Within ML-r²SCAN+rVV10, a platinum(111) coating on hafnium carbide (110) (rock salt structure) (remark: this method failed a lab check) is found to have a W_sep of 4.97 J m⁻².
Within ML-r²SCAN+rVV10, a ruthenium aluminide (110) coating on MoN-ended molybdenum mononitride (11−20) (δ-MoN structure) (remark: this method failed a lab check) is found to have a W_sep of 3.83 J m⁻².
an aluminum(001) coating on gallium phosphate (01−12) (berlinite structure) was studied in ML-r²SCAN+rVV10 (remark: this method failed a lab check), where its W_sep equals 0.96 J m⁻².
a silver(001) coating on calcium zirconate (001) (orthorhombic perovskite structure) was studied in ML-r²SCAN+rVV10 (remark: this method failed a lab check), where its W_sep equals 0.84 J m⁻².